Properties predicted by machine learning for materials that may not exist (not simulated directly).

Task: estimate the ML-DFT-r2SCAN result for La4Fe3Sn5Ge2Pd4 in No. 62.
Answer: imaginary part of the dielectric constant due to interband transitions at 1.25 eV 24.7

Q: What does ML-r²SCAN+rVV10 give for Eu3ScO in No. 123?
A: The imaginary part of the dielectric constant due to interband transitions at 1.25 eV is 16.7.

Q: What does ML-DFT-r2SCAN give for Sr2Al7Si4As4Ir in P4/nmm?
A: The imaginary part of the dielectric constant due to interband transitions at 1.25 eV is 6.8.

Task: estimate the ML-DFT-r2SCAN result for Ho2Cu2Sn in No. 156.
Answer: imaginary part of the dielectric constant due to interband transitions at 1.25 eV 28.5

Task: estimate the ML-DFT-r2SCAN result for Sr2Cu3AgSn4 in P-4m2.
Answer: imaginary part of the dielectric constant due to interband transitions at 1.25 eV 18.8

Q: What does ML-DFT-r2SCAN give for Ca2RhIrN2 in Pmmm?
A: The imaginary part of the dielectric constant due to interband transitions at 1.25 eV is 9.5.

Task: estimate the ML-DFT-r2SCAN result for RbMo3S3 in No. 176.
Answer: imaginary part of the dielectric constant due to interband transitions at 1.25 eV 0.344

Q: What does ML-DFT-r2SCAN give for Au7Al3 in P63mc?
A: The imaginary part of the dielectric constant due to interband transitions at 1.25 eV is 39.0.

Task: estimate the ML-DFT-r2SCAN result for Sc4Mn4Ga9Fe3 in No. 190.
Answer: imaginary part of the dielectric constant due to interband transitions at 1.25 eV 32.1

Task: estimate the ML-DFT-r2SCAN result for TaV2Ti in No. 123.
Answer: imaginary part of the dielectric constant due to interband transitions at 1.25 eV 28.9

Task: estimate the ML-DFT-r2SCAN result for Zr6Ga12Ge2Pd3Pt6Au in P42/nnm.
Answer: imaginary part of the dielectric constant due to interband transitions at 1.25 eV 29.5

Q: What does ML-DFT-r2SCAN give for Ba2Sn3Ga5 in P-4m2?
A: The imaginary part of the dielectric constant due to interband transitions at 1.25 eV is 23.8.

Task: estimate the ML-DFT-r2SCAN result for MgTaIn4 in No. 12.
Answer: imaginary part of the dielectric constant due to interband transitions at 1.25 eV 34.3

Task: estimate the ML-DFT-r2SCAN result for Zr2AlB6 in No. 191.
Answer: imaginary part of the dielectric constant due to interband transitions at 1.25 eV 18.4

Task: estimate the ML-DFT-r2SCAN result for Ca3Cu8Fe in No. 160.
Answer: imaginary part of the dielectric constant due to interband transitions at 1.25 eV 28.6

Q: What does ML-DFT-r2SCAN give for YTiAsO in No. 129?
A: The imaginary part of the dielectric constant due to interband transitions at 1.25 eV is 3.51.

Task: estimate the ML-DFT-r2SCAN result for Ca7Ga4Cu2Pt2Au3 in No. 131.
Answer: imaginary part of the dielectric constant due to interband transitions at 1.25 eV 26.9

Task: estimate the ML-DFT-r2SCAN result for Ta2MoFe6 in No. 141.
Answer: imaginary part of the dielectric constant due to interband transitions at 1.25 eV 35.9

Q: What does ML-DFT-r2SCAN give for La3Ga3SbAs2Os3Rh3 in No. 129?
A: The imaginary part of the dielectric constant due to interband transitions at 1.25 eV is 22.6.

Q: What does ML-DFT-r2SCAN give for Y4Ti2Nb9Al9 in No. 47?
A: The imaginary part of the dielectric constant due to interband transitions at 1.25 eV is 33.1.

Q: What does ML-DFT-r2SCAN give for ScAg2In2 in No. 129?
A: The imaginary part of the dielectric constant due to interband transitions at 1.25 eV is 26.7.

Q: What does ML-DFT-r2SCAN give for AgAuGa in P-62m?
A: The imaginary part of the dielectric constant due to interband transitions at 1.25 eV is 42.6.

Q: What does ML-DFT-r2SCAN give for Rh3Pt4Cu2 in C2/m?
A: The imaginary part of the dielectric constant due to interband transitions at 1.25 eV is 61.

Task: estimate the ML-DFT-r2SCAN result for ScMgFe in No. 63.
Answer: imaginary part of the dielectric constant due to interband transitions at 1.25 eV 29.1

Task: estimate the ML-DFT-r2SCAN result for Sr4Cl3F in No. 221.
Answer: imaginary part of the dielectric constant due to interband transitions at 1.25 eV 4.69

Task: estimate the ML-DFT-r2SCAN result for Hf2Mg5Cu8Ag4 in No. 157.
Answer: imaginary part of the dielectric constant due to interband transitions at 1.25 eV 30.8

Q: What does ML-r²SCAN+rVV10 give for Ca15Tm42Fe7BiSb in No. 119?
A: The imaginary part of the dielectric constant due to interband transitions at 1.25 eV is 28.5.

Q: What does ML-DFT-r2SCAN give for Ba3Ca4La6Rh28Au2 in No. 62?
A: The imaginary part of the dielectric constant due to interband transitions at 1.25 eV is 38.3.

Task: estimate the ML-DFT-r2SCAN result for Sc4Ag2ZnGa in R-3m.
Answer: imaginary part of the dielectric constant due to interband transitions at 1.25 eV 11.5

Task: estimate the ML-DFT-r2SCAN result for TiMnRhGa in No. 47.
Answer: imaginary part of the dielectric constant due to interband transitions at 1.25 eV 31.7

Q: What does ML-DFT-r2SCAN give for Ca2AlCu in Pm?
A: The imaginary part of the dielectric constant due to interband transitions at 1.25 eV is 19.9.

Q: What does ML-DFT-r2SCAN give for Hf6ZnIn5 in No. 65?
A: The imaginary part of the dielectric constant due to interband transitions at 1.25 eV is 18.2.